# Output of a DFT surrogate (not simulated directly)

1. Ba11Ir6O3 (I4/mcm): ML-r²SCAN zero point energy 18.9 meV/atom
2. a-As<sub>25</sub>Sb<sub>52</sub>Se<sub>23</sub>: ML-r2SCAN+rVV10 (remark: a learned potential made the glass) mean coordination 2.9
3. Ag2H3C6O4SCl (P21/c): ML-r2SCAN+rVV10 distance to the next conduction band 0.02 eV
4. BaMgGeO<sub>4</sub> (No. 173): ML-r2SCAN + SOC valence spin splitting 1.89 meV
5. TiCuAu<sub>4</sub> (No. 47): ML-r²SCAN elastic constant (C11) 199 GPa
6. YIrRuRh (No. 156): ML-r²SCAN log moment slope with log volume 6.11
7. Ag<sub>2</sub>CdSiSeS<sub>3</sub> (No. 8): ML-r²SCAN largest longitudinal e 0.33 C/m²
8. ordered Mg<sub>0.5</sub>Zn<sub>0.5</sub>Ni (No. 139): ML-r²SCAN width of hyperbolic range 0.000 eV
9. SrAu<sub>2</sub>BSe<sub>4</sub> (No. 23): ML-r²SCAN absorption of a small sphere in water (400 to 700 nm) 6.27 μm²/μm³
10. DyRhGa<sub>5</sub> (No. 123): ML-r²SCAN least unscreened plasma energy over polarisations 4.32 eV
11. La<sub>32</sub>Sn<sub>8</sub>Bi<sub>7</sub>BS<sub>16</sub> (No. 11): ML-r2SCAN+rVV10 interband ε2 (1.5 eV) 9.6
12. VFeC<sub>2</sub> (No. 9), neutral C vacancy: ML-r²SCAN change of the net moment by a vacancy 0.187 μB
13. Bi4SbSe3 (I4/mmm): ML-r2SCAN+rVV10 mean sound speed 1.59 km/s
14. Tl2Y6VCl18 (R-3): ML-r2SCAN+U vibrational free energy (600 K) -188 meV/atom
15. Co<sub>3</sub>NiTi<sub>4</sub> (No. 139): ML-r²SCAN universal anisotropy index 0.072
16. Ba<sub>2</sub>H<sub>2</sub>Br<sub>3</sub>O<sub>18</sub>F<sub>3</sub> (No. 14): ML-r2SCAN + SOC valence spin splitting coefficient α 0.0000 eV Å
17. PrCo₂BiO₆ (Pnma, #62): ML-r2SCAN+U shifted to the HSE06 gap direct absorption at 589 nm 0.1 per μm
18. Mn2PtO6 (C2/m): ML-r2SCAN+U+rVV10 magnon bandwidth 29 meV
19. Pu<sub>4</sub>Zn<sub>3</sub>Pd (No. 25): ML-r²SCAN lead of parallel spins over the best other order -26 meV per magnetic atom
20. Sr<sub>4</sub>TiN<sub>4</sub> (No. 2): ML-r²SCAN elastic constant (C13) 54 GPa
21. Cr(110) on RhSi(110) (FeSi structure): ML-r2SCAN+rVV10 (remark: this method failed a lab check) contact angle 79 degrees
22. CeZnMn<sub>4</sub>S<sub>8</sub> (No. 12): ML-r²SCAN resistivity times mean free path along best axis 49.1 ×10⁻¹⁶ Ω m²
23. Zr12Ga3Sb (P4/mmm): ML-r²SCAN interband ε2 (0.75 eV) 60
24. ZnGaAl2 (P63/mmc): ML-r²SCAN absorption of a small sphere in water (700 to 1350 nm) 0.733 μm²/μm³
25. RbK₂Au₃Bi₂ (R-3m, #166): ML-r2SCAN + SOC r2SCAN gap with the coupling 0.71 eV
26. barium molybdate (BaMoO<sub>4</sub>) (No. 12): ML-r²SCAN elastic constant (C33) 81 GPa
27. Rb4Na2Ta6SeO21 (Cc): ML-r²SCAN widest phonon gap 66 cm-1
28. BaCuAgSb<sub>2</sub> (No. 119): ML-r2SCAN+rVV10 width of hyperbolic range 0.000 eV
29. RhPdGe<sub>2</sub> (No. 11), neutral Pd vacancy, Pd-rich: ML-r²SCAN unrelaxed formation energy 2.14 eV
30. BaPd<sub>4</sub>Pt (No. 65): ML-r²SCAN universal anisotropy index 0.231
31. Ba<sub>8</sub>Sn<sub>3</sub>PbO<sub>16</sub> (No. 12): ML-r²SCAN electron density of states mass 0.50 m_e
32. In<sub>0.25</sub>Ga<sub>0.75</sub>As<sub>0.25</sub>Sb<sub>0.75</sub>/In<sub>0.25</sub>Al<sub>0.75</sub>As<sub>0.75</sub>Sb<sub>0.25</sub> heterostructure (substrate: GaAs(001)): ML-HSE06 + SOC predicted second layer's gap 1.29 eV